1. Ti3Co2Au [P4/mmm]: ML-r²SCAN transport spin polarization 29 %
2. Hf₆Zr₂CrSi₁₂ [P4/mbm, no. 127]: ML-r²SCAN transport spin polarization -7 %
3. Mo₂Tc₂C₃ [P6₃/mmc, no. 194]: ML-r²SCAN transport spin polarization 2 %
4. ScNi₂Al₂Si [P6/mmm, no. 191]: ML-r²SCAN transport spin polarization 9 %
5. Sr₂NpPuC₄ [P2/m, no. 10]: ML-r²SCAN transport spin polarization 6 %
6. Sc₅Ni₂Te₂ [Pnma, no. 62]: ML-r²SCAN transport spin polarization 8 %
7. Ta₂Mn₂Te₃S₄ [P2₁/m, no. 11]: ML-r²SCAN transport spin polarization 3 %
8. Cr₁₈In₆Ga₄Fe₃Pt₂ [R3̄m, no. 166]: ML-r²SCAN transport spin polarization 13 %
9. VMn₃Ir₁₂ [P4/mmm, no. 123]: ML-r²SCAN transport spin polarization 8 %
10. Zr2RuZn [P4/mmm]: ML-r²SCAN transport spin polarization 4 %
11. CeNiP [P6₃/mmc, no. 194]: ML-r²SCAN transport spin polarization -11 %
12. CdIr2O6 [P42/mnm]: ML-r2SCAN+U transport spin polarization 3 %
13. Np₂Al₃Si₇Pt₆ [Ccce, no. 68]: ML-r²SCAN transport spin polarization -15 %
14. FeCoP₂ [Pmc2₁, no. 26]: ML-r²SCAN transport spin polarization 32 %
15. LaCo₇Pd₉ [Immm, no. 71]: ML-r²SCAN transport spin polarization 57 %
16. CaHfNi₁₀ [Pmmm, no. 47]: ML-r²SCAN transport spin polarization 12 %